Machine-learning estimates, not calculations

According to ML-estimated HSE06, a nearest-neighbor pair of an O_i interstitial and molybdenum substituting for hafnium in monoclinic HfO2 has a binding energy (positive if they attract) (Mo_Hf(+1) + O_i(-2) → Mo_Hf–O_i(-1)) of 0.72 eV.
According to surrogate HSE06, C on N's site next to N on Al's site in wurtzite AlN (remark: shallow levels aren't counted) has a E(+3/+1) − E_VBM of 0.42 eV.